# Values estimated by a neural network for real and hypothetical materials (not simulated directly)

[ML-r2SCAN] PdSi3 in #166: C12 = 94 GPa